- orthorhombic Ir1 Na1 O8 S2 in Pba2, no. 32: ML-HSE06 hybrid DFT predicted bandgap energy 4.0 eV
- a-Y0.49Si0.27Al0.24O1.64: ML-r2SCAN meta-GGA (remark: a learned potential made the glass) ΔE_form -3.4 eV/atom
- monoclinic B2 C18 F12 O4 in P21/c, no. 14, Li at an interstitial site: an ML model of the study of a defect (r2SCAN+rVV10, against HSE06's band edges) (remark: further charges may be stable) ΔEf of the defect at midgap under optimal growth conditions for its formation 1.3 eV
- tetragonal Ir1 Si3 Sm1 in I4mm, no. 107, (112) surface: ML-r2SCAN meta-GGA surface energy per unit area 1.4 J/m2